A fitted model's guesses for possibly hypothetical materials (not simulated directly).

compound & symmetry & functional & remark & result \\
\hline
Bi15 Sc4 Ta8 & C2/m, No. 12 & ML-DFT (r2SCAN) & - & elastic shear modulus 34.7 GPa \\
Ca2TiGeS6 & R3 & ML-hybrid DFT (HSE06) & - & estimated energy gap 1.54 eV \\
amorphous SiO$_{2}$/HfO$_{2}$ gate stack with 75% Ti–25% Zr oxide dipole layer & - & ML-DFT (r2SCAN) & a learned potential made the glass; this method failed a lab check; the HfO2 is largely crystalline & ΔVt -0.066 V \\
As1 Nd4 O16 P3 & I4$_{1}$/a, No. 88 & ML-hybrid DFT (HSE06) & 4f levels left out & estimated energy gap 6.19 eV \\